Compound, Method, Remark, Effective work function [eV]
"TiTa–amorphous Al2O3 interface, with 4.5 interfacial O atoms per nm²", ML-DFT-r2SCAN, a learned potential made the glass; this method failed a lab check, 3.85
La3Ti on amorphous HfSiO4 with 2 O/nm² between them, ML-DFT-r2SCAN, a learned potential made the glass; this method failed a lab check, 3.64